Estimated by a model fitted to DFT

compound  method  remark  result
Pm-3m TmTl(110) with a P6_3/mmc Sr(0001) overlayer  estimated r2SCAN+rVV10  -  work of separation (WoS) 1.34 J/m2
P42/mnm CoF2(101) on Cmc21 Gd3GaO6(110)  estimated r2SCAN+rVV10  -  work of separation (WoS) 1.54 J/m2
Pnma SrZnO2(100) with a Pm-3m HfRu(100) overlayer  estimated r2SCAN+rVV10  this method failed a lab check: work of separation  work of separation (WoS) 2.23 J/m2
P2/c ScTaO4(110) with a F-43m TiNiSn(110) overlayer  estimated r2SCAN+rVV10  -  work of separation (WoS) 1.29 J/m2
B-terminated TiB2(0001)/Sr(001) interface  estimated r2SCAN+rVV10  this method has passed no lab check, and failed one on pairs that react  interfacial cleavage energy 3.01 J/m2
Fm-3m Ir2P(110) with a P6/mmm NbAu2(11-20) overlayer  estimated r2SCAN+rVV10  -  work of separation (WoS) 3.71 J/m2
Pnma HfSi(001) with a Pm-3m MgPd(111) overlayer  estimated r2SCAN+rVV10  -  work of separation (WoS) 2.99 J/m2
R3m KBrO3(11-20) with a P6_3/mmc NiAs(10-10) overlayer  estimated r2SCAN+rVV10  this method failed a lab check: work of separation  work of separation (WoS) 0.6 J/m2
Pbam Ca2SnO4(010) with a Fd-3m CoAl2O4(111) overlayer  estimated r2SCAN+rVV10  -  work of separation (WoS) 1.93 J/m2
I4/mmm SrGa4(112) on Immm Ti3B4(001)  estimated r2SCAN+rVV10  -  work of separation (WoS) 2.59 J/m2
Y-terminated YB2(11−21)/Re(0001) interface  estimated r2SCAN+rVV10  this method has passed no lab check, and failed one on pairs that react  interfacial cleavage energy 2.57 J/m2
P-4m2 InGaSb2(100) [zincblende (110)] with a P4/mmm TaRu(111) overlayer  estimated r2SCAN+rVV10  this method failed a lab check: work of separation  work of separation (WoS) 3.06 J/m2
R-3m Ba3P2O8(0001) with a Fddd TiSi2(001) overlayer  estimated r2SCAN+rVV10  this method failed a lab check: work of separation  work of separation (WoS) 0.5 J/m2
I4/mcm Zr2Ni(211) with an I4/mcm Ni2B(110) overlayer  estimated r2SCAN+rVV10  -  work of separation (WoS) 4.84 J/m2
P4_2/mnm RuO2(101) with an I4/mcm V5Si3(101) overlayer  estimated r2SCAN+rVV10  -  work of separation (WoS) 4.43 J/m2
P2_1/c MoO2(100) with a Pm-3m MgPd(110) overlayer  estimated r2SCAN+rVV10  -  work of separation (WoS) 1.5 J/m2
R-3m YOF(0001) with a Pm-3m PrCd(100) overlayer  estimated r2SCAN+rVV10  this method failed a lab check: work of separation  work of separation (WoS) 0.58 J/m2
I4/mmm Ca4As2O(101) with a Pm-3m NdZn(111) overlayer  estimated r2SCAN+rVV10  this method failed a lab check: work of separation  work of separation (WoS) 1.45 J/m2
HfSi2(111)/Pt3Sn(111) interface  estimated r2SCAN+rVV10  this method has passed no lab check, and failed one on pairs that react  interfacial cleavage energy 3.23 J/m2
Im-3m W(100) with a Pm-3m ScPt(110) overlayer  estimated r2SCAN+rVV10  -  work of separation (WoS) 3.93 J/m2
Fm-3m BaO(100) with a R-3 NaBiO3(0001) overlayer  estimated r2SCAN+rVV10  -  work of separation (WoS) 0.67 J/m2
P-3m1 Ag2F(10-10) on I4/mmm Ba2ZnN2(001)  estimated r2SCAN+rVV10  this method failed a lab check: work of separation  work of separation (WoS) 1.58 J/m2
P4/mmm CoPt(001) with a P-3m1 ZrTe2(0001) overlayer  estimated r2SCAN+rVV10  -  work of separation (WoS) 1.38 J/m2
Pm-3m FeNi3(111) with a Pm-3m ZrIr3(111) overlayer  estimated r2SCAN+rVV10  -  work of separation (WoS) 4.47 J/m2